ML-r²SCAN gives VCrAl (P3m1) an interband contribution to ε2 at 2 eV of 24.5.
ML-r²SCAN gives cubic Al4 Au4 Mg3 Pd4 Zr1 (F-43m) an interband contribution to ε2 at 2 eV of 13.4.